Estimates only: a machine-learned model predicted what each named method would give, and no value below is a calculation or measurement. Some random noise has been added.

At the surrogate r2SCAN level, the segregation energy (final minus initial energy as the dopant leaves the semiconductor interior for the best interface site) for substitutional P at an interface site in the chromium (bcc)/silicon(001) stack (remark: an idealized interface) is about -0.13 eV.
At the surrogate r2SCAN level, the segregation energy per atom (most stable interface position minus a position inside the semiconductor) for Mg on a host lattice site at the junction of YGe and SiGe(001) (remark: an idealized interface) is -1.3 eV.
The surrogate r2SCAN result for the interface segregation energy (referenced to the dopant inside the semiconductor, negative if the best interface site attracts it) of F at an interstitial site at the interface between zirconium monogermanide and silicon(111) (remark: an idealized interface) is -1.4 eV.
Within the surrogate r2SCAN approximation, the segregation energy (negative when the best interface site is more stable than a site inside the semiconductor) for the vanadium interstitial at the silicon(110) face beneath a layer of ScNi2Ga (relaxed from COD 1523490) (remark: an idealized interface) takes the value -1.9 eV.
Based on surrogate r2SCAN, the segregation energy per dopant atom for a single Te atom replacing Si at the interface between chromium (bcc) and SiGe(110) (remark: an idealized interface) is estimated at -1.27 eV.
According to surrogate r2SCAN, the segregation energy (energy change on moving the dopant from inside the semiconductor to its most stable interface site) for hafnium oxide on silicon(001) with O at an interstitial site at the interface (remark: an idealized interface; a learned potential made the glass) equals -0.9 eV.
For the Co interstitial at an interface site in the copper/SiGe(110) stack (remark: an idealized interface), the energy of segregation (dopant at the optimal interface site minus dopant in the semiconductor) expected from surrogate r2SCAN is -1.02 eV.
Result for the Nb_i defect sitting between the barium film and the silicon(001) surface (remark: an idealized interface), surrogate r2SCAN level, solute segregation energy (energy with the dopant at its preferred interface site less that with it in the semiconductor): about -0.7 eV.
Question: For N on a host lattice site at the MoNi4 (relaxed from COD 1523776)/silicon(111) interface (remark: an idealized interface), what is the segregation energy (negative when the best interface site is more stable than a site inside the semiconductor) in surrogate r2SCAN? Answer: -2.3 eV.
The short answer is that the surrogate r2SCAN interfacial segregation energy for interstitial W at the buried interface of rhodium (fcc)-covered germanium(110) (remark: an idealized interface) is about -3.90 eV.
